AcNa$_{9}$Si$_{4}$S$_{12}$ (C2), (001) surface plane by ML-r²SCAN+rVV10 -> ionization potential 4.32 eV
FeSbSe (P21/c), (320) surface by ML-r2SCAN meta-GGA -> ionization potential 4.77 eV
Zn$_{2}$N$_{7}$Br (P$\bar{3}$1m), (0001) surface plane by ML-r2SCAN meta-GGA -> ionization potential 7.00 eV
C$_{15}$H$_{19}$N (C2), (11$\bar{1}$) surface plane by ML-r²SCAN+rVV10 -> ionization potential 5.02 eV
Zn$_{11}$Na$_{8}$B$_{6}$O$_{24}$ (C2/m), (001) surface plane by ML-r2SCAN meta-GGA -> ionization potential 4.52 eV
Li4Sr3Si2N6 (C2/m), (010) surface by ML-r2SCAN meta-GGA -> ionization potential 2.22 eV
DySbO$_{4}$ (P4$_{2}$/mmc), (112) surface plane by ML-r2SCAN meta-GGA (remark: 4f levels left out) -> ionization potential 7.04 eV
Br$_{2}$O$_{3}$I (P$\bar{3}$m1), (10$\bar{1}$1) surface plane by ML-r²SCAN+rVV10 -> ionization potential 6.40 eV
Be7Tl2Cd7Te14S (P-1), (01-1) surface by ML-r²SCAN+rVV10 -> ionization potential 5.38 eV
InBeGeAs$_{3}$ (C222), (111) surface plane by ML-r2SCAN meta-GGA -> ionization potential 5.14 eV
chalcopyrite BeGeAs$_{2}$, (110) surface plane by ML-r2SCAN meta-GGA -> ionization potential 5.30 eV
GdSc15O24 (C2), (210) surface by ML-r2SCAN meta-GGA -> ionization potential 5.92 eV
Hf$_{3}$Nd$_{4}$O$_{12}$ (R$\bar{3}$), (0001) surface plane by ML-r2SCAN meta-GGA (remark: 4f levels left out) -> ionization potential 5.94 eV
In$_{24}$Sc$_{7}$YS$_{48}$ (R3), (11$\bar{2}$6) surface plane by ML-r2SCAN meta-GGA -> ionization potential 6.12 eV
AcK$_{2}$IO$_{6}$ (Fm$\bar{3}$m), (100) surface plane by ML-r2SCAN meta-GGA -> ionization potential 4.35 eV
BeHg$_{2}$S$_{3}$ (Imm2), (100) surface plane by ML-r2SCAN meta-GGA -> ionization potential 6.03 eV
CsSeO$_{2}$F (Pnma), (011) surface plane by ML-r²SCAN+D4 -> ionization potential 6.10 eV
Ca$_{2}$TlCl$_{5}$ (I4/mcm), (001) surface plane by ML-r²SCAN+rVV10 -> ionization potential 6.85 eV
HfMnSr$_{2}$O$_{6}$ (C2/m), (10$\bar{2}$) surface plane by ML-r2SCAN meta-GGA -> ionization potential 5.17 eV
La$_{3}$LiSiS$_{7}$ (P6$_{3}$), (0001) surface plane by ML-r2SCAN meta-GGA -> ionization potential 5.25 eV
C$_{7}$H$_{7}$NO (P2$_{1}$/c), (011) surface plane by ML-r2SCAN meta-GGA -> ionization potential 5.34 eV
ordered K$_{2}$Al$_{0.5}$Ga$_{0.5}$Se$_{4}$ (P$\bar{1}$), (2$\bar{2}$1) surface plane by ML-r2SCAN meta-GGA -> ionization potential 4.47 eV
Cs4HfO4 (P21/c), (010) surface by ML-r2SCAN meta-GGA -> ionization potential 2.93 eV
MnRbIBr$_{2}$ (P4/mmm), (101) surface plane by ML-r2SCAN meta-GGA -> ionization potential 6.08 eV
Al$_{5}$P$_{3}$S$_{3}$ (Pna2$_{1}$), (010) surface plane by ML-r²SCAN+rVV10 -> ionization potential 6.31 eV
Na$_{2}$Th$_{8}$C$_{5}$N$_{18}$ (R$\bar{3}$m), (0001) surface plane by ML-r2SCAN meta-GGA -> ionization potential 2.86 eV
Ti$_{2}$Zr$_{6}$Po$_{3}$O$_{22}$ (P$\bar{3}$1m), (10$\bar{1}$2) surface plane by ML-r2SCAN meta-GGA -> ionization potential 6.53 eV
Hf$_{2}$Sc$_{2}$O$_{7}$ (C2/m), (11$\bar{2}$) surface plane by ML-r²SCAN+rVV10 -> ionization potential 6.71 eV
Na4CdSF4 (P42/m), (120) surface by ML-r2SCAN meta-GGA -> ionization potential 4.21 eV
cadmium indium selenide (Fd$\bar{3}$m), (111) surface plane by ML-r²SCAN+rVV10 -> ionization potential 5.44 eV
tetragonal spinel magnesium manganite, (001) surface plane by ML-r2SCAN meta-GGA -> ionization potential 4.93 eV
CdBaI$_{4}$ (Cmcm), (110) surface plane by ML-r²SCAN+rVV10 -> ionization potential 6.67 eV